Surrogate-model predictions for materials that may not exist

PrOI(001) on ZnO(0001)B, fit 2 by ML-r2SCAN+rVV10 with HSE06 band edges (remark: 4f levels left out) → valence band offset E_v(PrOI) − E_v(ZnO) -0.9 eV
Co2Fe4Se5Te (P-4m2, no. 115) by ML-r²SCAN → elastic shear modulus 16 GPa
Ca2Rh3Y2 (R-3m, no. 166) by ML-r²SCAN → intrinsic resistivity at 300 K 17 μΩ-cm
glassy Ge0.33Si0.11S0.56 by an ML model of a learned potential → ρ 2.8 g cm⁻³
Mg5V3O12F (P-1) by ML-r²SCAN → static dielectric constant κ 8
AsC3Hf4Mo2Zn (P-4m2, no. 115) by ML-r²SCAN → ΔH_f -0.7 eV/atom
Mn2O14Pr3Sb3 (R-3m, no. 166) by ML-r2SCAN+U → hole effective mass 7 m_0
niobium diiodide (R3, no. 146) by ML-r2SCAN+rVV10 → elastic shear modulus 15 GPa